## TiAl(101)–Sr-terminated SrSnO3(010) (orthorhombic perovskite type) interface
ML-r2SCAN+rVV10 with HSE06 band edges results
electron Schottky barrier: -0.21 eV

## Au(111) on ZnF2(110) (rutile structure)
ML-r2SCAN+rVV10 with HSE06 band edges results
electron Schottky barrier: 1.50 eV

## Ni(001)–Ca-terminated CaTiO3(010) (orthorhombic perovskite type) interface
ML-r2SCAN+rVV10 with HSE06 band edges results
electron Schottky barrier: 0.99 eV

## Mo(110) on SnO2(100) (rutile structure)
ML-r2SCAN+rVV10 with HSE06 band edges results
electron Schottky barrier: -0.50 eV

## Sn(100)–V2O5(001) (shcherbinaite type) interface
ML-r2SCAN+rVV10 with HSE06 band edges results
electron Schottky barrier: 0.49 eV

## Pt(111)–KCl(001) (rock salt type) interface
ML-r2SCAN+rVV10 with HSE06 band edges results
electron Schottky barrier: 3.73 eV

## Fe(110)–BN(0001) (layered boron nitride structure) interface
ML-r2SCAN+rVV10 with HSE06 band edges results
electron Schottky barrier: 2.75 eV

## Fe(110) on BaSO4(100) (baryte structure)
ML-r2SCAN+rVV10 with HSE06 band edges results
electron Schottky barrier: 3.02 eV

## NiAl(110) on In2O3(110) (bixbyite structure)
ML-r2SCAN+rVV10 with HSE06 band edges results
electron Schottky barrier: -0.34 eV

## Cr(110)–LiTaO3(10−10) (lithium niobate type) interface
ML-r2SCAN+rVV10 with HSE06 band edges results
electron Schottky barrier: 0.82 eV

## Ru(0001)–YF3(010) (β-YF3 type) interface
ML-r2SCAN+rVV10 with HSE06 band edges results
electron Schottky barrier: 3.81 eV

## Al(111)–SrMoO4(112) (scheelite type) interface
ML-r2SCAN+rVV10 with HSE06 band edges results
electron Schottky barrier: 0.62 eV

## Ir(111)–Sc2Si2O7(111) (thortveitite type) interface
ML-r2SCAN+rVV10 with HSE06 band edges results
electron Schottky barrier: 2.73 eV

## Mo(110) on SrMoO4(001) (scheelite structure)
ML-r2SCAN+rVV10 with HSE06 band edges results
electron Schottky barrier: 0.80 eV

## Ta(110) on Nb2O5(111) (B-type pentoxide structure)
ML-r2SCAN+rVV10 with HSE06 band edges results
electron Schottky barrier: 0.27 eV

## TiN(001)–Na2O(110) (antifluorite type) interface
ML-r2SCAN+rVV10 with HSE06 band edges results
electron Schottky barrier: -0.01 eV

## Be(0001) on LiNbO3(11−20) (lithium niobate structure)
ML-r2SCAN+rVV10 with HSE06 band edges results
electron Schottky barrier: 0.80 eV

## CuPd(110)–BeAl2O4(100) (olivine type) interface
ML-r2SCAN+rVV10 with HSE06 band edges results
electron Schottky barrier: 5.52 eV

## CoAl(110)–MgGa2O4(001) (spinel type) interface
ML-r2SCAN+rVV10 with HSE06 band edges results
electron Schottky barrier: 1.36 eV

## Mg(0001)–ThO2(110) (fluorite type) interface
ML-r2SCAN+rVV10 with HSE06 band edges results
electron Schottky barrier: 2.02 eV

## CuZn(110)–SiO2(111) (α-cristobalite structure) interface
ML-r2SCAN+rVV10 with HSE06 band edges results
electron Schottky barrier: 4.74 eV

## CoAl(110)–SiO2(0001) (quartz structure) interface
ML-r2SCAN+rVV10 with HSE06 band edges results
electron Schottky barrier: 2.91 eV

## Pt(111)–Li3PO4(010) (lithiophosphate type) interface
ML-r2SCAN+rVV10 with HSE06 band edges results
electron Schottky barrier: 5.10 eV

## Zr(0001)–PbF2(111) (fluorite type) interface
ML-r2SCAN+rVV10 with HSE06 band edges results
electron Schottky barrier: 2.02 eV

## Re(0001)–WO3(−101) (monoclinic tungsten trioxide type) interface
ML-r2SCAN+rVV10 with HSE06 band edges results
electron Schottky barrier: 0.04 eV

## Re(0001) on ThO2(111) (fluorite structure)
ML-r2SCAN+rVV10 with HSE06 band edges results
electron Schottky barrier: 2.26 eV

## Ir(001)–ZnO(11−20) (wurtzite type) interface
ML-r2SCAN+rVV10 with HSE06 band edges results
electron Schottky barrier: 0.37 eV

## Ru(0001)–SnO2(110) (rutile type) interface
ML-r2SCAN+rVV10 with HSE06 band edges results
electron Schottky barrier: 0.03 eV

## Ni(001)–LaOBr(001) (matlockite type) interface
ML-r2SCAN+rVV10 with HSE06 band edges results
electron Schottky barrier: 1.42 eV

## Ni(001)–SnO2(100) (rutile type) interface
ML-r2SCAN+rVV10 with HSE06 band edges results
electron Schottky barrier: -0.19 eV

## Cd(0001)–SiO2(100) (rutile structure) interface
ML-r2SCAN+rVV10 with HSE06 band edges results
electron Schottky barrier: 1.68 eV

## Ni(001)–BaO(001) (rock salt type) interface
ML-r2SCAN+rVV10 with HSE06 band edges results
electron Schottky barrier: 1.14 eV